Pt, cobalt dissolved at low concentration / ML-r²SCAN / enthalpy of solution from the pure element -0.65 eV
In0.9375Ga0.0625P/Al0.8125Ga0.1875As0.75P0.25 on GaAs(001) / ML-HSE06 + SOC (remark: this method failed a lab check) / barrier height for electrons going from In$_{0.9375}$Ga$_{0.0625}$P to Al$_{0.8125}$Ga$_{0.1875}$As$_{0.75}$P$_{0.25}$ 0.28 eV